According to ML-r2SCAN, tetragonal Fe2Mg2Mo2Ru4SbTi(100) surface (space group I4/mmm) has a surface energy σ of 2.06 J m-2. At the ML-r2SCAN level, triclinic CrF6Pd (space group P-1) shows a mh of 4.4 m_0.